A fitted model's guesses for known or invented materials (not first-principles results).

cubic AgCoCuFe (F-43m, cubic) was studied in ML-r2SCAN, where its ε2^inter(0.75 eV) equals 25.6.
Within ML-r2SCAN, CrPd12Sb3 (P4/mmm) is found to have an ε2^inter(0.75 eV) of 54.
monoclinic N6NbTh5 (C2/m, monoclinic) was studied in ML-r2SCAN, where its ε2^inter(0.75 eV) equals 47.4.
tetragonal BiSeU (P4/nmm, tetragonal) was studied in ML-r²SCAN+rVV10, where its ε2^inter(0.75 eV) equals 20.3.
Within ML-r2SCAN, FePt2Zn3 (P6/mmm) is found to have an ε2^inter(0.75 eV) of 46.7.
Within ML-r2SCAN, Nd4Ni4In (Immm) is found to have an ε2^inter(0.75 eV) of 51.0.
rhombohedral AuS3Te4Y8 (R-3m, rhombohedral) was studied in ML-r2SCAN, where its ε2^inter(0.75 eV) equals 29.8.
Within ML-r2SCAN, La2MnAu3Ge4 (P-4m2) is found to have an ε2^inter(0.75 eV) of 33.5.
Within ML-r2SCAN, orthorhombic Al5Ir6Si (Immm, orthorhombic) is found to have an ε2^inter(0.75 eV) of 23.9.
cubic FeMgNiTi (F-43m, cubic) was studied in ML-r2SCAN, where its ε2^inter(0.75 eV) equals 58.
Within ML-r2SCAN, triclinic AuBGe2O8Y3 (P1, triclinic) is found to have an ε2^inter(0.75 eV) of 1.40.
Mg5Pd (P-62m) was studied in ML-r2SCAN, where its ε2^inter(0.75 eV) equals 31.6.
Within ML-r2SCAN, tetragonal Ag2Bi2CuSbZr3 (P-4m2, tetragonal) is found to have an ε2^inter(0.75 eV) of 26.6.
Within ML-r2SCAN, tetragonal AlInMnNi2 (P4/mmm, tetragonal) is found to have an ε2^inter(0.75 eV) of 27.1.
orthorhombic Co13Cr3 (Amm2, orthorhombic) was studied in ML-r2SCAN, where its ε2^inter(0.75 eV) equals 59.
hexagonal RhTe2Zr6 (P-62m, hexagonal) was studied in ML-r2SCAN, where its ε2^inter(0.75 eV) equals 44.2.